Properties predicted by machine learning for known or invented materials (not first-principles results)

formula, symmetry, method, min. plasma freq. [eV]
Mg2Rh3Si, "P63/mmc, #194", ML-r²SCAN, 3.13
HfIr2, I41/amd, ML-r²SCAN, 3.06
Li2V18S39, "C2/m, #12", ML-r2SCAN+U, 0.21
BaCo4Cu15SnGe2, "P4/mmm, #123", ML-r²SCAN, 2.54
Na3Sc9Ni2Ir6, "P3m1, #156", ML-r²SCAN, 1.89
Sc2TiPt3Si4, "P-4m2, #115", ML-r²SCAN, 1.35
Pd4Ag3H3, "R-3m, #166", ML-r2SCAN+rVV10, 4.76
Ba2Ga3InTe4, "P-4m2, #115", ML-r²SCAN, 0.65
Hf2RhAg, "Amm2, #38", ML-r²SCAN, 2.97
Ag2GaGeTe4, I-4, ML-r2SCAN+rVV10, 1.33
Ca2Ni4CuBi3, "P-4m2, #115", ML-r²SCAN, 2.79
Ba6RhBi2, P21/c, ML-r²SCAN, 0.87
Ac4Bi2AsS, "Imma, #74", ML-r2SCAN+rVV10, 2.70
Sr2Y2Zr3Al15Rh7, "P42/mmc, #131", ML-r²SCAN, 1.49
Ca2Ni4AlGe3, "P-4m2, #115", ML-r²SCAN, 3.70
La6MoIrAu2, "P21/c, #14", ML-r²SCAN, 1.72
BiCeCa2As2O2, "P4mm, #99", ML-r²SCAN, 0.04
TiRh4Al3, R-3m, ML-r²SCAN, 2.99
NdV2Sb4, "P-1, #2", ML-r2SCAN+rVV10, 1.02
Zr2Sc3Zn3Ga2Ni, "Cmc21, #36", ML-r²SCAN, 1.48
Nb2TeS2, "P-3m1, #164", ML-r2SCAN+rVV10, 1.36
BaMnN3, "Cmcm, #63", ML-r²SCAN, 0.92
Ba12Hf5O2, "C2/m, #12", ML-r²SCAN, 0.78
KMnFe4Bi2C, "R3m, #160", ML-r²SCAN, 0.70
Sc2LaAu4In, R-3m, ML-r²SCAN, 2.86
Y2AgGe3, "Fmmm, #69", ML-r²SCAN, 2.61
DyNiAl4, "Cmcm, #63", ML-r²SCAN, 2.97
NiPt6Sn, "Fmmm, #69", ML-r²SCAN, 3.92
SrMgCrInGa2Pd4, "Imm2, #44", ML-r²SCAN, 2.63
Ti2Nb3In, "P-31m, #162", ML-r²SCAN, 2.84
SrPdCu, "Cmcm, #63", ML-r²SCAN, 3.51
YIr3B2, "P6/mmm, #191", ML-r²SCAN, 3.29